compound & theory & remark & result \\
\hline
Ca0.5Ba0.5ZrO3/La0.5Bi0.5In0.5Y0.5O3 interface, pseudomorphic on Ba0.5Pb0.5Hf0.5Ti0.5O3(001) & an ML model of a dielectric-dependent hybrid with spin–orbit coupling & this method failed a lab check & valence band lineup (Ba0.5Ca0.5ZrO3 measured from La0.5Bi0.5In0.5Y0.5O3) -1.27 eV \\
AgTaO3/CaTiO3 interface, pseudomorphic on La0.5Bi0.5Ga0.75In0.25O3(001) & an ML model of a dielectric-dependent hybrid with spin–orbit coupling & this method failed a lab check & valence band lineup (AgTaO3 measured from CaTiO3) 0.59 eV \\
Ag0.5Na0.5NbO3/KTaO3 interface, pseudomorphic on SrHf0.75Ti0.25O3(001) & an ML model of a dielectric-dependent hybrid with spin–orbit coupling & this method failed a lab check & valence band lineup (Na0.5Ag0.5NbO3 measured from KTaO3) 0.59 eV \\
β-Ga1.5In0.5O3/β-Al0.25In0.5Ga1.25O3 interface, pseudomorphic on β-In0.25Ga1.75O3(010) & an ML model of a dielectric-dependent hybrid with spin–orbit coupling & this method failed a lab check & valence band lineup (β-In0.5Ga1.5O3 measured from β-Al0.25In0.5Ga1.25O3) -0.09 eV \\
β-Ga1.25Al0.75O3/β-Ga0.75Al1.25O3 interface, pseudomorphic on β-Ga2O3(−201) & an ML model of a dielectric-dependent hybrid with spin–orbit coupling & this method failed a lab check & valence band lineup (β-Al0.75Ga1.25O3 measured from β-Al1.25Ga0.75O3) 0.16 eV \\
AgNbO3/SrHf0.75Sn0.25O3 on Ba0.5Ca0.5Hf0.75Ge0.25O3(001) & an ML model of a dielectric-dependent hybrid with spin–orbit coupling & this method failed a lab check & valence band lineup (AgNbO3 measured from SrHf0.75Sn0.25O3) 1.33 eV \\
PbHfO3/AgSbO3 interface, pseudomorphic on LaAl0.5Y0.5O3(001) & an ML model of a dielectric-dependent hybrid with spin–orbit coupling & this method failed a lab check & valence band lineup (PbHfO3 measured from AgSbO3) 0.19 eV \\
β-Al1.25Ga0.75O3/β-Al0.75In0.25GaO3 on β-Al0.25Ga1.75O3(010) & an ML model of a dielectric-dependent hybrid with spin–orbit coupling & this method failed a lab check & valence band lineup (β-Al1.25Ga0.75O3 measured from β-Al0.75In0.25GaO3) -0.08 eV \\